A fitted model's guesses for real and hypothetical materials:

When YBiCr₂O₆ (space group R3) is calculated with ML-r2SCAN+U, the modulus of elasticity in shear is 83 GPa.
We ran ML-r2SCAN on a learned potential's paths on boron vacancy hopping in MgHf₃B₈ (space group P6/mmm) (path: the easiest) and found that its activation energy for migration is 2.02 eV.
We ran an ML model of a dielectric-dependent hybrid + SOC on the SrHfO₃/KTa₀.₅Nb₀.₅O₃ heterojunction, (001) orientation, at the in-plane lattice constant of SrSnO₃ (remark: this method failed a lab check) and found that its valence-band offset (SrHfO₃ minus KTa₀.₅Nb₀.₅O₃) is -0.47 eV.
When Sc₂C (space group P3̄m1) is calculated with ML-DFT-r2SCAN, the intrinsic resistivity at 300 K is 31.4 μΩ·cm.